Estimates, from a fitted model

Each compound, then its ML-estimated Debye θ [K]
LaIr4P12 | 440
EuGd2PbO5 | 300
Ge0.9Sn0.1H4 | 220
AlMn3N | 490
Se3Pd20As6 | 220
YPb (Fm-3m, No. 225) | 200
Sb41Mo8 | 220
LuIn0.8Si2.33Ni0.68 | 350
Co2SiC | 580
Nb0.2Ta0.8SrSe2 | 240
NaAl3 (R-3m, No. 166) | 420
Al0.16Ti0.84 | 440
Au2SnSi2 | 220
I4/mmm BaNdNiO4 | 360
Pr0.04Sm0.96NiGe (Pnma, No. 62) | 290
Y3.25Ho0.75O4Se3 | 300
P63/mmc Co3Al0.63Si0.37 | 420
Ca0.9Sr0.1Co1.86As2 | 270
Be2ZrO4 | 760
I4/mmm SrNi2As0.9Sb1.1 | 240
Al2As2La | 310
YB2Os3 (P6/mmm, No. 191) | 370
NbFeTiV (Im-3m, No. 229) | 380
PPdSn0.4Si0.6 | 320
SbC8NO8 | 240
NaP5 | 270
Ti3Ge | 380
EuBiSTeO | 180
Yb1.95Bi0.05O3 | 380
Cu0.25Ir0.75 | 370
TbPt2Ge2 | 200
Na3Ca2Zr2F15 | 390